{"compound": "monoclinic KMnNaO7PSm", "space_group": "P21", "method": "ML-r2SCAN+U", "hole mass [m_e]": 13.6}
{"compound": "triclinic Hg2OSe3Tl4", "space_group": "P-1", "method": "ML-r2SCAN", "shear modulus [GPa]": 6.6}